Note: every value here is a machine-learned estimate of the named method's result; none was calculated or measured. Some random noise has been added.

The ML-predicted r2SCAN result for the interfacial work of separation (both surfaces relaxed, impurity retained by the one that binds it more strongly) of the interface between Co(0001) and X2 oxyorthosilicate-type Y2SiO5(-111) containing F at an areal density of 13.2 nm^-2 (remark: not checked against measurements) is 1.1 J/m².
Turning to the complex formed when Ru at an interstitial site joins a cluster of two In substituted next to a vacancy in silicon, the ML-predicted HSE06 incremental binding energy (separate cluster and interstitial minus the combined complex, all neutral) amounts to about 2.00 eV.
If you need the neutral-pair binding energy (positive when the pair is more stable than its separate neutral parts) for Hf at an interstitial site immediately neighbouring a single S interstitial in ZnSe, ML-predicted HSE06 gives 3.4 eV.
For the dopant segregation energy of an interface between Nb3Ge and Ge(111) containing the O_i defect (remark: an idealized interface), ML-predicted r2SCAN yields -1.4 eV.
The ML-predicted HSE06 result for the complex binding energy (sum of the two neutral formation energies minus that of the neutral pair) of the nearest-neighbour pair of substitutional Bi on the As site and substitutional P on the As site in zinc-blende AlAs is 0.5 eV.
As for NiAl(110) on antifluorite-type Li2O(110) with Cl impurities at 5.7e14 cm⁻² where the two meet (remark: this method failed a lab check: a work of adhesion's change between two substrates), the work of separation (relaxed, with the impurity staying on whichever surface gives the lower energy) with ML-predicted r2SCAN+rVV10 comes out at 0.6 J/m2.
Q: What is the ML-predicted HSE06 binding energy (neutral pair relative to its separate neutral parts, positive if bound) for an adsorbed Cu atom and a single N atom replacing S in adjacent positions in the monolayer WS2 lattice? A: 2.55 eV.
We report the ML-predicted r2SCAN interfacial dopant segregation energy for EuSi2 on Si(001) with vanadium at an interstitial site at the interface (remark: an idealized interface) as -3.0 eV.
The short answer is that the ML-predicted HSE06 neutral-interstitial binding energy for the complex formed when one Ag atom in an interstitial position joins a vacancy with two C on neighbouring lattice sites in Si (Fd-3m) is 4.07 eV.
The ML-predicted HSE06 data give the pair binding energy for P on the Hf sublattice and the Si_O substitutional defect side by side in HfO2 (P21/c) (remark: all defects neutral) as 5.4 eV.
With ML-predicted HSE06, the neutral-state binding energy for the Fe-on-Ga substitution adjacent to one Te atom in place of a host As atom in GaAs (F-43m) is about 0.6 eV.
With the ML-predicted r2SCAN functional, the relaxed work of separation (cost per unit area of detaching the film, with the impurity on the more favourable face) for the Al3Sc(111)/Ta2C(01-11) (anti-CdI2 structure) boundary decorated with 1.2e15 N atoms per square centimetre (remark: not checked against measurements) works out to 1.91 J/m2.
Note that the ML-predicted r2SCAN interface segregation energy (referenced to the dopant inside the semiconductor, negative if the best interface site attracts it) for one Mg atom in place of a host Ge atom sitting between the Hf2Au (relaxed from COD 1510176) film and the Ge(110) surface (remark: an idealized interface) is -1.9 eV.
Property: defect-pair binding energy (all species neutral, positive for attraction); system: an interstitial Hf atom in the first coordination shell of a single In atom replacing Ge in Ge (Fd-3m); ML-predicted HSE06 value: 1.6 eV.
For the film-substrate work of separation (including relaxation, with the impurity remaining on the surface where it is more stable) of the Pd(111)/RuO2(110) (rutile structure) interface with C at a dose of 7.7e14 cm^-2 (remark: not checked against measurements), ML-predicted r2SCAN yields 2.2 J/m².
ML-predicted HSE06 predicts the binding energy for the nearest-neighbour pair of a single Ca atom replacing Ge and Li substituting for Ge in SiGe, ordered as zinc blende (the real alloy is random) (remark: all defects neutral) to be 3.07 eV.
